Ba2CaScS4 (P2/m) / ML-r2SCAN+rVV10 / 11 component of the elastic stiffness tensor in Voigt notation: 106 GPa
(H3S)Cl (Pnma) / ML-r2SCAN+rVV10 / 11 component of the elastic stiffness tensor in Voigt notation: 18 GPa
CaMg4Au5 (P4/mmm) / ML-r2SCAN / 11 component of the elastic stiffness tensor in Voigt notation: 105 GPa
PdPt4Se2 (Pmma) / ML-r2SCAN / 11 component of the elastic stiffness tensor in Voigt notation: 207 GPa